All values below are estimates from a machine-learned model of what the named method would give, not calculations or measurements. Some random noise has been added.

The ML-predicted HSE06 pairing energy (neutral pair from neutral constituents, positive = bound) for a ruthenium–manganese defect pair (Ru_Al–Mn_Al) in wurtzite AlN is 1.24 eV.
With the ML-predicted r²SCAN functional, the work of separation (relaxed separated slabs minus the joined interface, per unit area, with the impurity on its preferred side) for Ni(001) bonded to TiN(001) (rock salt structure) with 2.5 atoms/nm² of O in between (remark: not checked against measurements) works out to 1.6 J m-2.
Question: For the PtGe2 (CaCl2 type)/Si(110) interface with substitutional Sn (remark: an idealized interface), what is the segregation energy per dopant atom in ML-predicted r²SCAN? Answer: -0.5 eV.
In the case of the W interstitial located at the Ge(001)/Sc5Si3 boundary (remark: an idealized interface), the minimum segregation energy (interface minus semiconductor interior, at the most favourable site) from ML-predicted r²SCAN is -3.7 eV.
This section concerns Fe on Si's site next to interstitial Hf in diamond cubic Si (Fd-3m), whose binding energy of the complex (neutral defects, positive if bound) in ML-predicted HSE06 is 2.3 eV.
In the ML-predicted r²SCAN description of the Ag_i defect at the interface between Cd (hcp) and Si(001) (remark: an idealized interface), the interfacial segregation energy is about -2.6 eV.
Density functional theory with ML-predicted HSE06 puts the binding energy of the complex for neutral pair from neutral constituents (positive if bound) for Ru on Si's site next to interstitial Mn in zinc-blende SiGe (F-43m, an ordered alloy) at 1.8 eV.
Turning to the Cl_N–Fe_i complex in hexagonal boron nitride, the ML-predicted HSE06 pair binding energy (neutral defects, positive = bound) amounts to about 2.81 eV.
For reference, the ML-predicted r2SCAN+rVV10 relaxed film-substrate work of separation for the Zn(0001)-on-LiCl(001) (rock salt structure) interface carrying F at a dose of 6.6e14 cm^-2 (remark: this method failed a lab check: a work of adhesion's change between two substrates) is 0.6 J m-2.
With the ML-predicted r²SCAN functional, the work of separation (relaxed, with the impurity staying on whichever surface gives the lower energy) for the Au(111)/Si-terminated La2SiO5(010) (X1 oxyorthosilicate structure) junction incorporating H impurities at 1.1e15 cm⁻² (remark: not checked against measurements) works out to 0.04 J m-2.
For Co at an interstitial site adjacent to Br incorporated on the O sublattice in α-quartz GeO₂, the binding energy (neutral pair from neutral constituents, positive means attraction) expected from ML-predicted HSE06 is -0.3 eV.
Within ML-predicted HSE06, the complex binding energy (isolated defects minus complex) for neutral pair from neutral constituents for the complex formed by a Hf interstitial and a Se dopant on a N site in wurtzite GaN (P6_3mc) comes to -0.8 eV.
For the relaxed film-substrate work of separation of a film of Cr(110) on TaN(001) (rock salt structure) with 8.7e14 atoms/cm² of F at the interface (remark: not checked against measurements), ML-predicted r²SCAN yields 0.83 J m-2.
Result for interstitial Al at the a-La0.9Ga0.1O1.5/SiGe(001) interface (remark: an idealized interface; a learned potential made the glass), ML-predicted r²SCAN level, interface segregation energy (referenced to the dopant inside the semiconductor, negative if the best interface site attracts it): -4.90 eV.
In the ML-predicted r²SCAN description of TiO2(101) (rutile structure) covered first with 7.0 H atoms per square nanometre and then with Re(0001) (remark: not checked against measurements), the relaxed work of adhesion is 0.8 J m-2.
The binding energy (positive if they attract) (between neutral defects) for bismuth replacing aluminum next to selenium replacing oxygen in rhombohedral AlLaO₃, according to ML-predicted HSE06, is -0.44 eV.
For the Sb-Sc pair (Sb_Te–Sc_i) in zinc-blende CdTe (F-43m), ML-predicted HSE06 gives the E_bind (positive means attraction) for neutral pair from neutral constituents as 2.52 eV.
Checked the ML-predicted HSE06 binding energy (positive if they attract) (between neutral defects) for the (Bi_N–Fᵢ) defect complex in h-boron nitride (No. 194) and got 1.39 eV.
